Estimates, from a fitted model

Columns: ML-estimated bandgap [eV]; ML-estimated formation enthalpy [eV/atom]; ML-estimated bulk modulus [GPa]
Tm2ZnO0.24S3.76 | 2.97, -2.0, 78
Co2BaSiTe4 | 0.55, -0.61, 39.5
TePS | 1.98, -0.14, 15.7
MgHg3(OCl2)2 | 2.89, -1.2, 33.1
Pb0.83Sr0.17Te (lead strontium telluride) | 0.57, -0.57, 40.9
HfPN3 | 3.40, -1.2, 210
Ga0.9Sb1.1S0.003 | 0.57, -0.19, 56
NiAl2S4 | 1.55, -1.1, 52
In3Al2Sb2As3 | 0.93, -0.32, 60
Li2GeWO6 | 4.00, -2.2, 104
Sc0.995Eu0.005AsO4 | 5.58, -2.6, 171
Mg0.4Sb2Ni0.6O6 | 3.05, -1.7, 182
SrNaPS4 (Pnma, #62) | 3.77, -1.3, 29.4
Al0.74In0.26Sb (aluminum indium antimonide) | 1.43, -0.22, 54
BiPbBr0.3Cl0.7O2 | 2.50, -1.3, 51
Al3Tl3Ge2Se10 | 2.11, -0.67, 22.1
Gd6H0.01S4Cl0.99N3 | 2.34, -2.2, 80
YRbTe3O8 | 3.51, -1.9, 36.0
YAlS3 (yttrium aluminum sulfide) (P6_3cm, #185) | 3.19, -1.9, 59
Tb0.92Lu0.08V2BiO8 (I4_1/amd, #141) | 2.66, -2.6, 116
SrMg2As2 (strontium magnesium arsenide) | 1.69, -1.1, 48.6
CuInS0.93Se1.07 | 1.20, -0.56, 61
Fe0.66Ni1.34P2S6 | 1.46, -0.46, 32.9
Lu2CoFe0.04Mn0.96O6 | 1.40, -2.8, 193
ErBiP2O8 | 4.41, -2.7, 93
Sr2ZnSO6 | 5.57, -2.5, 110
Al2K2As2O7 | 4.90, -2.4, 40.0
Pb3SI3Cl | 2.18, -0.70, 21.9
Li7NbSe6 | 2.27, -1.3, 28.0
SrPdF6 (strontium palladium fluoride) (R-3, #148) | 2.90, -2.5, 27.7
strontium thioaluminate (SrAl2S4) | 4.96, -1.7, 41.8
MnSr2Ge2Se6O (P-42_1m, #113) | 2.44, -1.3, 41.5